ML-r²SCAN+U gives Mg₂Cu₆Ni₄Ge₄Se₅O₁₅ (#12) an enthalpy of formation of -1.2 eV/atom. ML-r²SCAN+rVV10 gives Y₇GaN₈ (#40) an enthalpy of formation of -1.8 eV/atom. ML-r²SCAN+rVV10 predicts that Bi4SnSe4 (P-3m1) has an enthalpy of formation of -0.3 eV/atom. ML-r²SCAN+rVV10 predicts that Ca7Gd3O13 (Immm) has an enthalpy of formation of -3.1 eV/atom. ML-r2SCAN predicts that MnAlCu₈Si₇Ru₆ (#1) has an enthalpy of formation of -0.3 eV/atom. ML-r²SCAN+rVV10 gives La2AgTe4 (P21/m) an enthalpy of formation of -1.4 eV/atom. ML-r²SCAN+rVV10 predicts that NbNOF₆ (#199) has an enthalpy of formation of -2.5 eV/atom. ML-r²SCAN+U predicts that AuSeO₃·2H₂O (#19) has an enthalpy of formation of -0.8 eV/atom. ML-r2SCAN predicts that Mn₂Al₃Si (#227) has an enthalpy of formation of -0.2 eV/atom. ML-r2SCAN predicts that Ta8Al21Zn8Ga3Cu8 (P-6) has an enthalpy of formation of -0.2 eV/atom. ML-r2SCAN predicts that Y₆Ga₁₈Co₃Re₂Mo₁₂ (#123) has an enthalpy of formation of -0.3 eV/atom. ML-HSE06 predicts that AgBi4Co3W8O32 (P-1) has an enthalpy of formation of -1.8 eV/atom.